These calculated values have been blurred a little, so none is exact

According to approximate HSE06, the N_O-V_O complex in β-Ga2O3 has an energy lowering upon pairing, N_O(+1) + v_O(+2) → N_O–v_O(+3) of -0.67 eV.
According to approximate r2SCAN, Zr on In moving with a neighbouring V_In, q = -2 in In2O3 [Ia-3] (bixbyite) has a migration enthalpy (in all three dimensions) of 2.74 eV.
According to approximate HSE06, a complex of a Cl_C substitution and gallium substituting for silicon in 4H-SiC has a thermodynamic +1/0 level above the valence band of 2.51 eV.
At the approximate HSE06 level, calcium replacing a hafnium atom paired with a copper interstitial in monoclinic HfO2 shows a +2/+1 level relative to the VBM of 0.03 eV.
At the approximate HSE06 level, an Y atom occupying a Zr site beside a La atom occupying a Hf site in HfZrO4 [Pc] (an ordered alloy) (remark: the host may rearrange around La_Hf–Y_Zr(+1)) shows a transition level below conduction band (+1/0) of 5.13 eV.
At the approximate HSE06 level, a nearest-neighbor pair of a H atom at an interstitial site and a V_Ga vacancy in zinc-blende GaSb shows a -1/-2 thermodynamic level (from VBM) of 0.38 eV.
According to approximate r2SCAN, Ag_Pt + V_Pt complex in Pt [Fm-3m] (fcc) has a migration barrier (in all three dimensions) of 0.46 eV.
According to approximate HSE06, the nearest-neighbour pair of an interstitial F atom and As on the N sublattice in wurtzite GaN [P63mc] (remark: the host may rearrange around As_N–F_i(+1); As_N–F_i can rearrange into a lower defect; the host may rearrange around As_N–F_i(+3)) has a +3/+1 thermodynamic level (from VBM) of 0.54 eV.
At the approximate HSE06 level, the Hf_Al-V_O complex in alpha-Al2O3 shows an energy of the 0/-1 transition above the valence band top of 6.3 eV.
According to approximate HSE06, Ge on Si's site next to interstitial Cu in α-quartz SiO2 [P3221] has an energy of the +2/+1 transition above the valence band top of 1.1 eV.
At the approximate HSE06 level, the 0 state of substitutional Se on the Si sublattice diffusing with a Si vacancy in silicon (unpaired electrons: 2) (remark: If the spin changes on the way, to 0 unpaired electrons, the barrier in r2SCAN could be as low as 2.00 eV; If the spin changes on the way, to 0 unpaired electrons, the barrier in HSE06 could be as low as 2.01 eV) shows a migration barrier (in all three dimensions) of 2.49 eV.
At the approximate HSE06 level, the H interstitial immediately neighbouring an interstitial H atom in rhombohedral LaAlO3 [R-3c] shows a pair binding energy for a Fermi level at the conduction band's bottom of -0.12 eV.
At the approximate HSE06 level, a complex of a H atom at an interstitial site and a H interstitial in wurtzite AlN [P63mc] shows a pair binding energy at total charge -2 of 0.1 eV.
According to approximate HSE06, interstitial H next to interstitial O in InGaZnO4 [P2/m] (an ordered alloy) has a transition level above valence band (+1/-1) of 2.21 eV.
At the approximate HSE06 level, Re at a site normally held by Mo next to an empty S lattice site in 2H-MoS2 [P63/mmc] (remark: the donor level of Re_Mo is probably too deep) shows an association energy for Re_Mo(0) + v_S(-1) → Re_Mo–v_S(-1) of 0.7 eV.
According to approximate HSE06, a complex of a nitrogen atom occupying a phosphorus site and a vacant phosphorus site in zinc-blende InP has an equilibrium binding energy at mid-gap of 0.09 eV.